Machine-learning estimates, not calculations

formula; method; work of separation [J/m²]
Ir (111) (Fm-3m) deposited on CuMnAs (001) (P4/nmm); ML-predicted r²SCAN+rVV10; 4.4